Machine-learning estimates, not calculations

Compound  Symmetry  Case  Functional  Remark  Result
A-La2O3  -  Br atom occupying an O site paired with Ge replacing a La atom  ML-estimated HSE06  shallow levels aren't counted  ε(+2/0) measured down from the conduction band edge 1.99 eV
HfZrO4  Pc  Lu_Zr substitution paired with a missing O atom, an ordered alloy  estimated HSE06  shallow levels aren't counted  +1/0 thermodynamic level below the CBM 1.65 eV
monoclinic HfO2  -  interstitial Fe next to interstitial N  ML-estimated HSE06  shallow levels aren't counted  transition level below conduction band (0/-1) 2.33 eV
4H-SiC  -  aluminum on the carbon site paired with an extra, interstitial nitrogen atom  ML-predicted HSE06  shallow levels aren't counted  ε(0/-1) measured down from the conduction band edge 0.76 eV